# Surrogate-model predictions

According to ML-r²SCAN, a-HfSiO₄ with a largely disordered ScV overlayer, with 4.5 O/nm² at the interface (remark: a learned potential made the glass; this method failed a lab check) has a Φm,eff of 3.70 eV.
According to ML-r²SCAN, La3Be on amorphous SiO2 (remark: a learned potential made the glass; this method failed a lab check) has a Φm,eff of 3.13 eV.
At the ML-r²SCAN level, a-Al₂O₃ with a Ru₃Si overlayer (remark: a learned potential made the glass; this method failed a lab check) shows a Φm,eff of 4.49 eV.
At the ML-r²SCAN level, a-HfO₂ with a RhSb overlayer (remark: a learned potential made the glass; this method failed a lab check) shows a Φm,eff of 4.80 eV.
According to ML-r²SCAN, a-Al₂O₃ with a crystalline BeCr overlayer (remark: a learned potential made the glass; this method failed a lab check) has a Φm,eff of 4.10 eV.
At the ML-r²SCAN level, a-HfO₂ with a largely disordered NiTl overlayer (remark: a learned potential made the glass; this method failed a lab check) shows a Φm,eff of 4.02 eV.
At the ML-r²SCAN level, a-Al₂O₃ with a crystalline Hf₃Al overlayer (remark: a learned potential made the glass; this method failed a lab check) shows a Φm,eff of 3.64 eV.
According to ML-r²SCAN, a-HfO₂ with a FeTa overlayer (remark: a learned potential made the glass; this method failed a lab check) has a Φm,eff of 3.80 eV.
According to ML-r²SCAN, a-HfO₂ with a crystalline Pd₃Zr overlayer, with 7 O/nm² at the interface (remark: a learned potential made the glass; this method failed a lab check) has a Φm,eff of 4.82 eV.
At the ML-r²SCAN level, NbSi3 on amorphous Al2O3 (remark: a learned potential made the glass; this method failed a lab check) shows a Φm,eff of 4.15 eV.
According to ML-r²SCAN, a-SiO₂ with a Ba₃In overlayer (remark: a learned potential made the glass; this method failed a lab check) has a Φm,eff of 2.79 eV.
At the ML-r²SCAN level, a-Al₂O₃ with a crystalline MgTa overlayer, with 2 O/nm² at the interface (remark: a learned potential made the glass; this method failed a lab check) shows a Φm,eff of 3.50 eV.
At the ML-r²SCAN level, a-HfO₂ with a crystalline HfAgN₂ overlayer (remark: a learned potential made the glass; this method failed a lab check) shows a Φm,eff of 4.20 eV.
According to ML-r²SCAN, a-SiO₂ with a W₃Pd overlayer (remark: a learned potential made the glass; this method failed a lab check) has a Φm,eff of 4.28 eV.
At the ML-r²SCAN level, a-ZrO₂ with a Cd₃Pd overlayer (remark: a learned potential made the glass; this method failed a lab check) shows a Φm,eff of 3.94 eV.
According to ML-r²SCAN, a-HfO₂ with a Ru₃Ba overlayer (remark: a learned potential made the glass; this method failed a lab check) has a Φm,eff of 3.34 eV.